Predictions of a model fitted to DFT for known or invented materials (not simulated directly).

ML-r2SCAN predicts that FeLu2O4 (Fd-3m) has a formation energy of -3.04 eV atom⁻¹. ML-HSE06+SOC gives the GaP/CdS1−xSex (x = 0.5) interface on a (001) InAs substrate (remark: this method failed a lab check) a conduction band offset of the second layer with respect to the first layer of -0.09 eV. an ML model of a dielectric-dependent hybrid+SOC predicts that the AgTaO3/LaAlxSc1−xO3 (x = 0.25) interface on a (001) LaInO3 substrate (remark: this method failed a lab check) has a valence band offset of the first layer with respect to the second layer of 0.58 eV. ML-r2SCAN gives KH2PO4 (monopotassium phosphate) (P2/c) (T/K = 300) a lattice thermal conductivity without isotope scattering of 1.19 W m⁻¹ K⁻¹.